Li$_{4}$(OH)$_{3}$Cl (#11) by ML-r²SCAN -> ε$_{ion}$ 2.49
YbBi$_{2}$O$_{4}$Br (#123) by ML-r²SCAN and PBEsol+U -> ε$_{ion}$ 17.7
Ca$_{3}$Mg$_{3}$Mn$_{2}$SbN$_{5}$ (#2) by ML-r²SCAN and r²SCAN+rVV10 -> ε$_{ion}$ 9.2
MgAs$_{2}$O$_{6}$ (#164) by ML-r²SCAN -> ε$_{ion}$ 6.5
ZnFeGeBN$_{4}$ (#2) by ML-r²SCAN -> ε$_{ion}$ 5.3
CrSbS (#198) by ML-r²SCAN and HSE06 -> ε$_{ion}$ 2.15
Al$_{5}$As$_{3}$S$_{3}$ (#25) by ML-r²SCAN -> ε$_{ion}$ 2.45
Al$_{2}$GeTe (#122) by ML-r²SCAN and r²SCAN+rVV10 -> ε$_{ion}$ 2.18